YZrPd₄Al₂ (#187) was studied in ML-r²SCAN, where its lowest plasma frequency equals 3.29 eV.
Within ML-r²SCAN, SrCa₃Al₂Zn₆Au₆ (#64) is found to have a lowest plasma frequency of 3.04 eV.
Mg₃Ag₂Al (#123) was studied in ML-r²SCAN, where its lowest plasma frequency equals 6.80 eV.
HfInSi (#42) was studied in ML-r²SCAN, where its lowest plasma frequency equals 3.85 eV.
Within ML-r²SCAN, Mn2Ru4Ga2C (P4/mmm) is found to have a lowest plasma frequency of 2.74 eV.
Within ML-r²SCAN, PuPtP (#194) is found to have a lowest plasma frequency of 1.28 eV.
Within ML-r²SCAN, TiRhZn (#129) is found to have a lowest plasma frequency of 2.53 eV.
Within ML-r²SCAN, Ca₂IrNi₃Ge₄ (#115) is found to have a lowest plasma frequency of 2.58 eV.
Pt2Pd8Fe (C2/m) was studied in ML-r²SCAN, where its lowest plasma frequency equals 4.02 eV.
Within ML-r2SCAN+rVV10, BiAsP₂ (#160) is found to have a lowest plasma frequency of 1.88 eV.
Within ML-r²SCAN, Ti₆WGe₅ (#164) is found to have a lowest plasma frequency of 2.15 eV.
AgZr₆N₄ (#63) was studied in ML-r²SCAN, where its lowest plasma frequency equals 2.36 eV.
FeCo₄Pt₅ (#47) was studied in ML-r²SCAN, where its lowest plasma frequency equals 5.39 eV.
Within ML-r²SCAN, Ti₃Rh₂Pt (#65) is found to have a lowest plasma frequency of 4.43 eV.
Eu₃PI (#11) was studied in ML-r2SCAN+rVV10, where its lowest plasma frequency equals 0.45 eV.
Ti₄MoN₄ (#87) was studied in ML-r²SCAN, where its lowest plasma frequency equals 3.14 eV.